Estimated by a model fitted to DFT

estimated HSE06 predicts that Ag on Hf's site next to C on Hf's site in monoclinic HfO2 has a charge-neutral pair binding energy of 1.47 eV. ML-predicted HSE06 predicts that the first-neighbour pair formed by Mg substituting for C and one Cl atom in place of a host Si atom in 4H-SiC (P63mc) (remark: shallow levels aren't counted) has a distance of the +2/+1 level below the conduction band of 2.51 eV. ML-estimated HSE06 predicts that sulfur in place of one silicon atom next to a Na_i interstitial in diamond cubic Si has a binding energy for E_F pinned at the conduction band's bottom of 0.78 eV.